Estimates, from a fitted model

Columns: ML-estimated fundamental band gap [eV]; ML-estimated melting point [kelvins]; ML-estimated Young modulus [GPa]; ML-estimated atomic volume Ω [Å³/atom]
ordered Sr0.5Ca1.5In2Se5, 2.2, 1243, 46.6, 27.6
Be5Ga2Ge6O20, 5.8, 1697, 175, 11.15
BaHg2As2, 0.25, 1033, 61, 26.9
GaSbSe0.03, 0.69, 955, 78, 28.5
Fe0.58Ga0.42N, 1.0, 1688, 191, 11.05
AgGa0.3Bi0.7Sc4S8, 1.6, 1599, 74, 21.4
In2SiTe3, 0.71, 764, 28.2, 31.5
S0.04Te0.96, 0.41, 658, 40.3, 33.6
RbNa5Te3, 2.4, 1141, 25.5, 33.9
Nd0.88Gd0.12AlO3, 6.3, 2159, 289, 10.71
GdRhS3, 1.0, 1631, 124, 18.46
Na6Be2PtCl6O22, 3.9, 629, 35.9, 13.71
P63mc Be0.4Zn0.6O, 4.7, 1971, 186, 9.66
Eu2GeTe4, 1.0, 1180, 38.1, 33.7
Fm-3m Rb2MoBr6, 1.4, 818, 16.9, 32.0
Te(WO4)2, 3.4, 1125, 83, 13.67
Sc3Ga5S12, 2.5, 1322, 66, 21.5
Pna21 Cu0.08Zn1.92NCl, 2.8, 1271, 80, 16.72
Al0.05Ga1.95O3, 5.0, 1921, 224, 10.42
Eu6Y2Mo6WO27, 1.6, 1668, 124, 13.83
Mn1.4Ca0.6CrSbO6, 2.3, 1867, 217, 10.96
K10Zn4Si4O17, 5.0, 1368, 66, 15.23
Nd4Si3S12, 3.0, 1484, 69, 22.5
Tl1.2Na0.8WSe4, 1.6, 777, 19.8, 28.5
I41/a Sr0.08Ca0.92MoO4, 4.5, 1718, 95, 13.19
ZnSO3, 5.4, 878, 67, 12.98
Gd(CrS2)3, 0.8, 1597, 115, 17.83
AuTmTl2S6, 1.4, 1032, 41.9, 24.1
Rb2Tb2Sb2Se9, 1.4, 1056, 33.3, 29.7
BeAs2, 1.2, 1299, 121, 19.03
CsPbBr1.7Cl1.3, 2.6, 800, 20.8, 37.1
ordered Te0.5Se0.5Ba, 3.3, 1975, 51, 39.0